Predictions of a model fitted to DFT for real and hypothetical materials (not simulated directly).

When Ca<sub>5</sub>Ag<sub>3</sub> in contact with ZnO(0001) is calculated with ML-r2SCAN with HSE06 band edges (remark: this method failed a lab check), the Schottky barrier Φ<sub>n</sub> is -0.33 eV. We ran ML-r2SCAN with HSE06 band edges on the selenium self-interstitial in Ga<sub>4</sub>SnSe<sub>7</sub> (Pc) (optimal growth conditions for forming the defect) (remark: further charges may be stable) and found that its defect formation energy at mid-gap is 1.50 eV. We ran ML-r2SCAN on the (0001) surface plane of Mn<sub>2</sub>NbOsB<sub>8</sub> (P6/mmm) and found that its work function is 4.30 eV. We ran ML-HSE06 on the (121) surface plane of Sr<sub>2</sub>MnTeO<sub>6</sub> (I4/m) (from the bulk band edges) and found that its ionization energy is 4.86 eV. When Fe<sub>2</sub>Al<sub>13</sub> (P-1) is calculated with ML-r2SCAN, quasi-harmonic to first order, the direction-averaged linear expansion coefficient α<sub>L</sub>(300 K) computed with the r2SCAN functional is 14.1 ppm/°C. We ran ML-r2SCAN+rVV10 on monolayer SnO on PtTe2 and found that its unrelaxed W<sub>sep</sub> is 0.22 J/m². When amorphous 53ZnO-34PbO-13SnO<sub>2</sub> (mol%) is calculated with ML-r2SCAN+rVV10 (remark: a learned potential made the glass), the formation energy per atom (E<sub>form</sub>) is -1.54 eV per atom. We ran ML-r2SCAN with hybrid band edges on the 4H-SiC/Al<sub>0.6</sub>Pr<sub>0.4</sub>O<sub>1.5</sub> interface (remark: a learned potential made the glass; this method failed a lab check; 4f levels left out) and found that its electron barrier height is 0.82 eV. We ran ML-r2SCAN+rVV10 with HSE06 band edges on C on Sb's site in RbSb2 (C2/m) (remark: further charges may be stable) and found that its acceptor ionization energy (0/1-) is 0.43 eV. When ZrGe<sub>2</sub> in contact with O-terminated diamond(110) is calculated with ML-r2SCAN, the interfacial energy γ is -2.77 J/m². We ran ML-r2SCAN on HfTi<sub>3</sub>Fe<sub>3</sub>B<sub>4</sub>Os (Pmmm) and found that its ΔH<sub>f</sub> is -0.65 eV per atom. We ran ML-r2SCAN on Hg dissolved in Cu at 450 K and found that its segregation free energy at grain boundaries (ΔF<sub>seg</sub>) is -0.54 eV. We ran ML-r2SCAN on SrY2F8 (P-3) (at 300 K) and found that its lattice thermal conductivity κ<sub>pure</sub> of isotopically pure material is 2.25 W m-1 K-1. We ran an ML model of the study of adsorption in HSE06 (starting from r2SCAN+rVV10's structures) on the (11-20) surface plane of Dy<sub>5</sub>Ge<sub>3</sub>B (P6<sub>3</sub>/mcm) and found that its energy of oxygen adsorption with the Heyd–Scuseria–Ernzerhof (HSE06) functional is -2.78 eV. When SrSe(100) on Ba<sub>2</sub>BiSbO<sub>6</sub>(10-14) is calculated with ML-r2SCAN+rVV10 with HSE06 band edges, the E<sub>v</sub>(SrSe) - E<sub>v</sub>(Ba<sub>2</sub>BiSbO<sub>6</sub>) is 0.59 eV. We ran ML-HSE06 with spin–orbit coupling on the ZnS<sub>0.875</sub>Te<sub>0.125</sub>–GaAs heterointerface, coherently strained to (001)-oriented GaP (remark: this method failed a lab check) and found that its E<sub>c</sub>(GaAs) - E<sub>c</sub>(ZnS<sub>0.875</sub>Te<sub>0.125</sub>) is -0.05 eV.